ML estimates for known or invented materials (not calculations):

When rhombohedral Rb4Ba2Li8CdB6O18 in R-3c is calculated with ML-HSE06, the estimated Eg^SOC is 5.41 eV.

We ran ML-r2SCAN on LaNiBN in P4/nmm and found that its vibrational free energy at 298 K is 26 meV atom⁻¹.